Machine-learning estimates, not calculations

Zn₂SnO₄(001) [spinel (100)]/hexagonal GaN(112̄0); surrogate r2SCAN+rVV10; work of interfacial separation: 1.51 J/m²
Co₂MnGe(110)/Sr₃Ti₂O₇(001); surrogate r2SCAN+rVV10 (remark: this method failed a lab check: work of separation); work of interfacial separation: 1.31 J/m²
WC(112̄0)/AgLaOS(001); surrogate r2SCAN+rVV10 (remark: this method failed a lab check: work of separation); work of interfacial separation: 2.15 J/m²
PdSi(011)/LaPd₃(100); surrogate r2SCAN+rVV10; work of interfacial separation: 3.49 J/m²
CaI₂(0001)/CaMg₂Sb₂(0001); surrogate r2SCAN+rVV10; work of interfacial separation: 0.24 J/m²
Fm-3m Ag(100) on Fd-3m Fe3O4(110); surrogate r2SCAN+rVV10; work of interfacial separation: 1.3 J/m²
PtSb(101̄0)/tetragonal BaTiO₃(110); surrogate r2SCAN+rVV10 (remark: this method failed a lab check: work of separation); work of interfacial separation: 0.68 J/m²
Pnma CaSnO3(100) on Pnma SrHfO3(001); surrogate r2SCAN+rVV10; work of interfacial separation: 3.22 J/m²
Co(0001) on ZrSi(210) (FeB structure); surrogate r2SCAN+rVV10 (remark: this method has passed no lab check, and failed one on pairs that react); work of separation (WoS): 3.61 J/m²
Pm-3m NbRh3(110) on Fd-3m ZrMo2(110); surrogate r2SCAN+rVV10; work of interfacial separation: 5.78 J/m²
Mo₅Ge₃(100)/bcc W(100); surrogate r2SCAN+rVV10; work of interfacial separation: 3.83 J/m²
R32 Ni3S2(10-11) on Fm-3m Au(100); surrogate r2SCAN+rVV10; work of interfacial separation: 1.67 J/m²
Fm-3m Co2MnGa(111) on Pnnm CuSe2(001); surrogate r2SCAN+rVV10; work of interfacial separation: 2.78 J/m²
ZrB₁₂(110)/Ti₃SiC₂(0001); surrogate r2SCAN+rVV10; work of interfacial separation: 5.44 J/m²
OsB₂(210) (ruthenium diboride type) with an Au(001) overlayer; surrogate r2SCAN+rVV10 (remark: this method has passed no lab check, and failed one on pairs that react); work of separation (WoS): 2.52 J/m²
Pm-3m ZrRu(100) on P6/mmm ZrB2(11-20); surrogate r2SCAN+rVV10; work of interfacial separation: 4.74 J/m²
InGaSb₂(001) [zincblende (100)]/AlSb(110); surrogate r2SCAN+rVV10; work of interfacial separation: 0.8 J/m²
MoP(0001)/VH₂(111); surrogate r2SCAN+rVV10; work of interfacial separation: 4.16 J/m²
ZrAl₃(001)/Bi₂TeO₅(100); surrogate r2SCAN+rVV10 (remark: this method failed a lab check: work of separation); work of interfacial separation: 1.01 J/m²
Cmcm HfTe5(021) on P63/mmc Re(10-11); surrogate r2SCAN+rVV10; work of interfacial separation: 2.63 J/m²
Al(111)/YGa₂(112̄0); surrogate r2SCAN+rVV10; work of interfacial separation: 1.96 J/m²
P6/mmm CoSn(20-21) on R-3m B6As(01-12); surrogate r2SCAN+rVV10 (remark: this method failed a lab check: work of separation); work of interfacial separation: 2.79 J/m²
BaBiO₃(101̄)/AgAlTe₂(110); surrogate r2SCAN+rVV10; work of interfacial separation: 1.55 J/m²
TmAu(110)/Pb₃O₄(100); surrogate r2SCAN+rVV10 (remark: this method failed a lab check: work of separation); work of interfacial separation: 3.21 J/m²
Nb₃Te(111)/CoSi₂(111); surrogate r2SCAN+rVV10; work of interfacial separation: 3.8 J/m²
Xe(110)/MgB₇(011); surrogate r2SCAN+rVV10; work of interfacial separation: 0.26 J/m²
TiAl₃(001)/NaLuS₂(0001); surrogate r2SCAN+rVV10 (remark: this method failed a lab check: work of separation); work of interfacial separation: 0.52 J/m²
Ca₂Pt₃O₈(0001)/Li₂O(111); surrogate r2SCAN+rVV10; work of interfacial separation: 1.21 J/m²
Pnma CaZrO3(001) on I-42d AgInS2(110); surrogate r2SCAN+rVV10; work of interfacial separation: 1.17 J/m²
P6/mmm NbAu2(10-10) on Fm-3m SrTe(100); surrogate r2SCAN+rVV10 (remark: this method failed a lab check: work of separation); work of interfacial separation: 1.71 J/m²
Fe₃Al₂Si₄(010)/tetragonal HfO₂(100); surrogate r2SCAN+rVV10 (remark: this method failed a lab check: work of separation); work of interfacial separation: 2.58 J/m²
LaScO₃(001)/rhombohedral BaTiO₃(112̄0); surrogate r2SCAN+rVV10; work of interfacial separation: 2.79 J/m²